ML estimates for known or invented materials (not calculations):

[ML-r2SCAN meta-GGA] Y7As3C2 (I4/mmm, #139): electronic density of states at the Fermi level N(EF) = 0.532 per eV per atom
[ML-r2SCAN meta-GGA] Ni-Sn compound Ni5Sn7 (C2/m, #12): electronic density of states at the Fermi level N(EF) = 0.361 per eV per atom
[ML-r2SCAN meta-GGA] Ca2La2Lu6NbC7O6 (Pnma, #62): electronic density of states at the Fermi level N(EF) = 0.132 per eV per atom
[ML-r2SCAN meta-GGA] Hf5Al2As (I4/mcm): electronic density of states at the Fermi level N(EF) = 0.82 per eV per atom
[ML-r2SCAN meta-GGA] Nb2InCu2Ni3Pd4 (P4/mmm, #123): electronic density of states at the Fermi level N(EF) = 0.481 per eV per atom
[ML-r2SCAN meta-GGA] Sc-Rh-Y compound Sc4RhY12 (Im-3m, #229): electronic density of states at the Fermi level N(EF) = 1.09 per eV per atom
[ML-r2SCAN meta-GGA] Zn2CrCu (P4/mmm): electronic density of states at the Fermi level N(EF) = 0.258 per eV per atom
[ML-r2SCAN meta-GGA] copper rhodium oxide (CuRh2O4) (C2/m, #12): electronic density of states at the Fermi level N(EF) = 0.253 per eV per atom
[ML-r2SCAN meta-GGA] Sr3Ni4Ga2 (C2/m): electronic density of states at the Fermi level N(EF) = 0.581 per eV per atom
[ML-r2SCAN meta-GGA] Pr5Li3Al2 (I213): electronic density of states at the Fermi level N(EF) = 0.73 per eV per atom
[ML-r2SCAN meta-GGA] Y-Co-Ag-Ir compound Y8Co7Ag8Ir (R-3, #148): electronic density of states at the Fermi level N(EF) = 0.517 per eV per atom
[ML-r2SCAN meta-GGA] Mn-Pt-Zn compound Mn5Pt6Zn (C2/m, #12): electronic density of states at the Fermi level N(EF) = 0.186 per eV per atom
[ML-r2SCAN meta-GGA] Ti-Pt-Zn compound Ti2PtZn (C2, #5): electronic density of states at the Fermi level N(EF) = 0.589 per eV per atom
[ML-r2SCAN meta-GGA] Mg-Al-Ir-Os compound Mg2AlIrOs2 (P6/mmm, #191): electronic density of states at the Fermi level N(EF) = 0.608 per eV per atom
[ML-r2SCAN meta-GGA] Fe4C2SbP (P-42m, #111): electronic density of states at the Fermi level N(EF) = 0.371 per eV per atom
[ML-r2SCAN meta-GGA] Sr-La-Ce-Rh compound Sr3La3CeRh4 (P1, #1): electronic density of states at the Fermi level N(EF) = 0.623 per eV per atom